Within ML-r2SCAN with HSE06 band edges, a germanium dopant on a boron site (Ge(B)) in boron phosphate (#82) (remark: further charges may be stable) is found to have a (+/0) thermodynamic transition level above the valence band edge of 5.5 eV.
Within ML-DD-RSH-CAM, a nickel dopant on a zinc site (Ni(Zn)) in zinc oxide (#186) (remark: further charges may be stable) is found to have a (+/0) thermodynamic transition level above the valence band edge of 2.0 eV.
An interstitial hydrogen atom (H(i)) in titanium dioxide (#12) was studied in ML-hybrid DFT (HSE06) (remark: further charges may be stable), where its (+/0) thermodynamic transition level above the valence band edge equals 3.9 eV.
A vacant sulfur site (Va(S)) in Zn4SeS3 (#160) was studied in ML-hybrid DFT (HSE06) (remark: further charges may be stable), where its (+/0) thermodynamic transition level above the valence band edge equals 1.2 eV.
Within ML-r2SCAN with HSE06 band edges, a nitrogen dopant on an oxygen site (N(O)) in AgAuO2 (#14) (remark: further charges may be stable) is found to have a (+/0) thermodynamic transition level above the valence band edge of 0.3 eV.
Within ML-r2SCAN with HSE06 band edges, Tl on O's site in Ba2Sc2(B2O5)(BO3)2 (C2/c) (remark: further charges may be stable) is found to have a (+/0) thermodynamic transition level above the valence band edge of 3.6 eV.
Within ML-hybrid DFT (HSE06), an oxygen interstitial (O(i)) in CsSmO2 (#166) (remark: further charges may be stable; 4f levels left out) is found to have a (+/0) thermodynamic transition level above the valence band edge of 0.7 eV.
An iodine dopant on a sulfur site (I(S)) in gallium(III) sulfide (#167) was studied in ML-hybrid DFT (HSE06) (remark: further charges may be stable), where its (+/0) thermodynamic transition level above the valence band edge equals 1.7 eV.